Machine-learning estimates

In$_{4}$Zr$_{3}$Au$_{10}$ (space group Cmce) / ML-r2SCAN meta-GGA / formation energy with spin-orbit coupling: -0.4 eV/atom
Hf$_{4}$CrMnInY (space group P4/mmm) / ML-r2SCAN meta-GGA / magnetisation: 0.10 T
Tl2ThPbS4 (space group P2/m) / ML-r2SCAN+rVV10 shifted to the HSE06 gap / direct absorption at 589 nm: 0 per μm
BaRuCu$_{3}$ (space group Pm$\bar{3}$m) / ML-r2SCAN meta-GGA / elastic constant (C12): 58 GPa